Learned estimates of DFT results for possibly hypothetical materials:

According to ML-HSE06, Bi_O in monoclinic lanthanum oxysulfate (La₂O₂(SO₄)) [C2/c, monoclinic] (remark: further charges may be stable) has a transition level above valence band (0/-1) of 3.79 eV.

According to ML-r2SCAN, Rb2Mn2C12F12·2H2O [P21/c] has a shear modulus of 5.9 GPa.

According to ML-r2SCAN+rVV10, Tl(0001) on LaScO3(010) (orthorhombic perovskite structure) (remark: this method failed a lab check) has a work of separation of 1.03 J/m².

At the ML-r2SCAN level, the interchange of one Ga atom and one Si atom in trigonal Ba₃Ga₃SbSi₂O₁₄ [P321, trigonal] (charge: 0) shows an energy to exchange two nearby atoms of 1.00 eV.

According to ML-r2SCAN, tin dissolved at low concentration in cubic metallic rhodium (Rh) [Fm3̄m, cubic] has a heat of solution from its element of -0.70 eV.

According to ML-r2SCAN+rVV10, a Rh (110) contact to monolayer ZrNCl has a unrelaxed work of separation of 0.72 J/m².

At the ML-r2SCAN level, a (101) slab of orthorhombic silver indium aluminum selenide (Ag₂InAlSe₄) [P222₁, orthorhombic] shows a surface energy of 0.34 J/m².

At the ML-r2SCAN level, orthorhombic V₁₂SiIrRu₃ [Cmcm, orthorhombic] shows a plasma frequency of 3.46 eV.